Zn(0001) on Pd2Si(11−21) (Fe2P structure) was studied in ML-r2SCAN+rVV10 (remark: this method failed a lab check), where its work of separation W_sep equals 1.98 J/m^2.
the (10-10) Al4N5Y surface (P63mc, #186) was studied in ML-DFT-r2SCAN, where its surface formation energy equals 1.56 J/m^2.
Within ML-DFT-HSE06, Al2Hf3MgO10 (Amm2, #38) is found to have an ε(0) of 13.5.
B2Na3NbO11Zn4 (P212121, #19) was studied in ML-r2SCAN+U, where its formation energy from the elements equals -2.23 eV per atom.
Within an ML model of a dielectric-dependent hybrid + SOC, β-Al1.25Ga0.75O3/β-Al0.5Ga1.5O3 on β-Ga2O3(−201) (remark: this method failed a lab check) is found to have a ΔEc (β-Al0.5Ga1.5O3 relative to β-Al1.25Ga0.75O3) of -0.70 eV.
GeRh2S5 (C2/c, #15) was studied in ML-r2SCAN+rVV10, where its formation energy from the elements equals -0.50 eV per atom.
Within ML-r2SCAN+rVV10, triberyllium dinitride (Cmc21, #36) is found to have a formation energy from the elements of -1.14 eV per atom.
Within ML-r2SCAN+rVV10 with HSE06 band edges, TiGe2(111)/HfS2(0001) (remark: this method failed a lab check) is found to have a ΦBn of 0.22 eV.
CoH5Sr2 (P4/nmm, #129) was studied in ML-DFT-r2SCAN, where its effective hole mass equals 4.6 m₀.
Co–Fe–Ta–B amorphous alloy (48 at.% Co, 23 at.% Fe, 6 at.% Ta and 23 at.% B) was studied in ML-DFT-r2SCAN (remark: a learned potential made the glass), where its formation energy equals -0.02 eV per atom.
Within ML-DFT-r2SCAN, a dilute Mo solute in Sn (Fd-3m) is found to have a ΔH_sol (elemental solute reference) of 3.20 eV.
Within ML-RPBE, the (112) GeNiV surface (P42/mmc, #131) is found to have a RPBE Ead(CO) of -1.66 eV.
Ag2Fe2O5Se2Sr3 (I4/mmm, #139) was studied in ML-DFT-r2SCAN (remark: without LO-TO splitting), where its top zone-centre optical mode equals 704 cm^-1.
Within ML-DFT-r2SCAN, GaNi2SbZr2 (I-42d, #122) is found to have an ε(0) of 25.2.
Within ML-r2SCAN+U, CoGa2O8Te (Cmmm, #65) is found to have an effective hole mass of 1.94 m₀.
Within ML-r2SCAN+rVV10, CsDySiS4 (P212121) (remark: without LO-TO splitting) is found to have a top zone-centre optical mode of 572 cm^-1.